Surrogate-model predictions

With ML-estimated HSE06, we obtain for As occupying one N site paired with one Mg atom in place of a host Al atom at nearest-neighbour distance in wurtzite AlN a Fermi-level-dependent binding energy at mid-gap of -0.12 eV. Calculations on one As atom in place of a host Si atom next to Se at a site normally held by C in 4H-SiC with ML-estimated HSE06 yield a binding energy (positive if they attract) (Fermi level at the conduction band's bottom) of 0.8 eV. Calculations on the As_O substitutional defect paired with Mo occupying one In site at nearest-neighbour distance in bixbyite In2O3 with surrogate HSE06 yield a binding energy (attraction positive) for As_O(+3) + Mo_In(+3) → As_O–Mo_In(+6) of -2.26 eV. Calculations on a nearest-neighbor pair of a C_i interstitial and Ga at a C site in cubic diamond (C) with ML-HSE06 yield a binding energy (positive if they attract) (Ga_C(+1) + C_i(+1) → Ga_C–C_i(+2)) of 4.2 eV. With ML-HSE06, we obtain for a complex of interstitial Ni and a single Mo atom replacing Ga at nearest-neighbour separation in β-Ga2O3 in C2/m a neutral complex dissociation energy of 0.36 eV. With ML-estimated HSE06, we obtain for the 1NN complex of a single C interstitial with one Sc atom in place of a host La atom in hexagonal La2O3 a pair binding energy (Sc_La(0) + C_i(+4) → Sc_La–C_i(+4)) of 1.1 eV. With surrogate HSE06, we obtain for the Ag_Si-K_i complex in silicon a neutral complex dissociation energy of 1.19 eV. With ML-HSE06, we obtain for the As_N-B_N pair in h-BN a binding energy (positive if they attract) (Fermi level at mid-gap) of 1.18 eV.